Predictions of a model fitted to DFT for known or invented materials (not simulated directly).

| formula | symmetry | system | method | energy to exchange two nearby atoms [eV] |
|---|---|---|---|---|
| Hf2Ni2GaBi | I-42d | Ni and Ga on each other's sites, charge: 0 | ML-DFT (r2SCAN) | 3.17 |
| Ga8BiAs7 | F-43m | As and Bi on each other's sites, charge: 0 | ML-DFT (r2SCAN) | -0.39 |